Estimated by a model fitted to DFT

Calculations on a CaTi2O4(010)/NbAs(101) junction with surrogate r²SCAN+rVV10 yield an ideal work of separation (W_sep) of 2.22 J m⁻². Calculations on Cd(0001) on CaCO3(10−14) (calcite structure) with surrogate r²SCAN+rVV10 (remark: this method failed a lab check: a work of adhesion's change between two substrates) yield a separation work of 0.39 J m⁻². With surrogate r²SCAN+rVV10, we obtain for a NaN3(11-20)/CaSe(100) junction an ideal work of separation (W_sep) of 0.39 J m⁻². Calculations on an InTe(100)/MnPt(110) junction with surrogate r²SCAN+rVV10 yield an ideal work of separation (W_sep) of 1.77 J m⁻². With surrogate r²SCAN+rVV10, we obtain for a ThN(100)/Sn2S3(001) junction (remark: this method failed a lab check: work of separation) an ideal work of separation (W_sep) of 2.55 J m⁻². Calculations on a Nb4O5(100)/Nb2B3(010) junction with surrogate r²SCAN+rVV10 yield an ideal work of separation (W_sep) of 4.29 J m⁻². Calculations on a PdAs2(111)/BaBr2(001) junction with surrogate r²SCAN+rVV10 (remark: this method failed a lab check: work of separation) yield an ideal work of separation (W_sep) of 0.56 J m⁻². Calculations on a MgSiAs2(101)/cubic CuI(110) junction with surrogate r²SCAN+rVV10 yield an ideal work of separation (W_sep) of 0.49 J m⁻². Calculations on Fm-3m Co(111) on I-4 InPS4(100) with surrogate r²SCAN+rVV10 (remark: this method failed a lab check: work of separation) yield an ideal work of separation (W_sep) of 1.76 J m⁻². With surrogate r²SCAN+rVV10, we obtain for a Sb2Te3(0001)/TlF(100) junction an ideal work of separation (W_sep) of 0.28 J m⁻². Calculations on a Cu2ZnSiS4(010)/Cu2HgSiS4(010) junction with surrogate r²SCAN+rVV10 yield an ideal work of separation (W_sep) of 0.71 J m⁻². Calculations on a LaMg3(100)/Pd7Se4(010) junction with surrogate r²SCAN+rVV10 yield an ideal work of separation (W_sep) of 3.25 J m⁻². Calculations on a TiSb2(112)/hexagonal MoS2(0001) junction with surrogate r²SCAN+rVV10 (remark: this method failed a lab check: work of separation) yield an ideal work of separation (W_sep) of 0.48 J m⁻². Calculations on a ZrSiS(001)/NbSe2(0001) junction with surrogate r²SCAN+rVV10 yield an ideal work of separation (W_sep) of 0.33 J m⁻². With surrogate r²SCAN+rVV10, we obtain for a MgNb2O6(100)/CdP2(100) junction an ideal work of separation (W_sep) of 1.08 J m⁻². Calculations on a SrMg(111)/LaYO3(110) junction with surrogate r²SCAN+rVV10 (remark: this method failed a lab check: work of separation) yield an ideal work of separation (W_sep) of 1.37 J m⁻².